Surrogate-model predictions

We ran estimated DFT (r2SCAN) on vacancy-assisted diffusion of substitutional zinc on silicon sites in 4H-carborundum (1+ charge state) and found that its migration barrier is 4.4 eV. When Ru_i migration in orthorhombic disilicon dinitride oxide (neutral charge state) is calculated with ML-predicted hybrid DFT (HSE06), the migration barrier is 0.72 eV. When Fe_i migration in rutile germanium oxide (3+ charge state) is calculated with surrogate hybrid DFT (HSE06), the migration barrier is 0.88 eV. When Re_i migration in ordered zinc blende SiGe (neutral charge state) is calculated with ML-DFT (r2SCAN), the migration barrier is 1.44 eV.